Approximate values from a learned model for materials that may not exist (not first-principles results).

The (103) surface of Al15BN10O9 (P-1) (from the bulk band edges) was studied in ML-r²SCAN, where its valence band maximum below the vacuum level equals 5.7 eV.
La3In5S12 (No. 230) was studied in ML-r2SCAN+rVV10, where its modulus of rigidity equals 26 GPa.
Within ML-r2SCAN with HSE06 band edges, the Pd2Ga/AlN (10-10) interface (remark: this method failed a lab check) is found to have an electron injection barrier of 3.1 eV.
Within ML-r2SCAN with HSE06 band edges, the YPt3/CdSe (000-1) interface (remark: this method failed a lab check) is found to have an electron injection barrier of 0.0 eV.
Within ML-r²SCAN, the antimony–aluminum anti-site defect pair in Al2Sb3 (No. 64) (charge: 0) is found to have a formation energy of a close antisite pair of 1.5 eV.
The (001) surface of K3ReO5 (P212121) was studied in ML-r²SCAN, where its γ_surf equals 0.3 J/m^2.
Within ML-r2SCAN+U, Pu3Zn6Mo17O36 (No. 3) is found to have a modulus of rigidity of 49 GPa.
Within ML-GW (G0W0@r2SCAN), W2VO6 (No. 81) is found to have an estimated band gap Eg of 0.3 eV.
Within ML-r2SCAN+rVV10, amorphous C87Zr13 at 3.102 g/cm³ (remark: a learned potential made the glass) is found to have a formation energy per atom (E_form) of 0.5 eV/atom.
Within ML-r²SCAN, a crystalline Hf3NbN4 gate electrode on HfO2 (remark: a learned potential made the glass) is found to have an unrelaxed work of adhesion of 2.6 J/m^2.
Within ML-HSE06, Na2Ru(SO4)2·2H2O (No. 14) is found to have an estimated band gap Eg of 4.0 eV.
Y3Te2Se2 (No. 12) was studied in ML-r2SCAN+rVV10, where its bare plasma frequency ωpl equals 3.0 eV.
the NiAs/GaP (001) interface was studied in ML-r²SCAN, where its interface energy per unit area equals 0.9 J/m^2.
amorphous Hf30.4Zr4.6Al3O37.2N24.8 was studied in ML-r2SCAN with HSE06's shift (remark: a learned potential made the glass; this method failed a lab check), where its estimated Tauc gap equals 3.4 eV.
Within ML-r²SCAN, InSiO3 (No. 162) is found to have an electron effective mass of 0.4 mₑ.
Within ML-HSE06, zirconium at the lanthanum position (ZrLa) in La3Cu3Bi4 (No. 220) (remark: further charges may be stable) is found to have an acceptor level (0/-1) above Ev of 0.6 eV.
Within ML-r2SCAN+U and HSE06, Sr4CaMn2MoO12 (R3m) is found to have a static dielectric constant κ of 33.
amorphous Si15.5Ta13.3Sc2.8O68.4 was studied in ML-HSE06 (remark: a learned potential made the glass), where its estimated E_gap (incl. tail states) equals 5.1 eV.
Within ML-r²SCAN, Bi2SiSe4 (No. 166) is found to have a compression modulus of 27 GPa.
the GaN/In0.8La0.2O1.5 interface was studied in ML-r2SCAN with hybrid band edges (remark: a learned potential made the glass; this method failed a lab check), where its electron tunneling barrier equals -1.1 eV.
Within ML-r²SCAN, amorphous nickel-titanium-tantalum-boron (45 at.% Ni, 34 at.% Ti, 15 at.% Ta and 6 at.% B) (remark: a learned potential made the glass) is found to have a density ρ of 8.7 g/cm3.
Within ML-HSE06, amorphous Si21.7Sr17.3La4.3O35.7N21 (remark: a learned potential made the glass) is found to have an estimated E_gap (incl. tail states) of 3.7 eV.
Within ML-r2SCAN+rVV10, ML TiS3/HfSiS is found to have a rigid work of separation of 0.3 J/m^2.
Within ML-r²SCAN, amorphous Lu31.2Zn7.2Sr3.8O57.8 (remark: a learned potential made the glass) is found to have a static dielectric constant of 15.
Within ML-r²SCAN, a (023)-oriented surface of BaAuGa3 (No. 63) is found to have a WF of 3.4 eV.
Within ML-r²SCAN, Sr9Ca3La3MoO18 (No. 1) is found to have a static dielectric constant κ of 18.
Within ML-r2SCAN on a learned potential's paths, Ti(i) migration in Ti5Pt3 (No. 193) (path: the easiest) is found to have a diffusion barrier of 0.5 eV.
C2/m Ga2O3 (100) on a F-43m AlSb (110) substrate was studied in ML-r2SCAN+rVV10 with HSE06 band edges, where its VBO (Ga2O3 relative to AlSb) equals -3.5 eV.
Sc4N3 (No. 166) was studied in ML-r2SCAN+D4, where its modulus of rigidity equals 91 GPa.
Within ML-GGA-PBEsol, YScN2 (Pnma) is found to have a modulus of rigidity of 92 GPa.
KTlMgSnO4 (No. 161) was studied in ML-HSE06, where its electronic part of the relative permittivity (εel) equals 3.6.
amorphous Ge25As31Se44 was studied in ML-r2SCAN+rVV10 (remark: a learned potential made the glass), where its formation energy per atom (E_form) equals -0.1 eV/atom.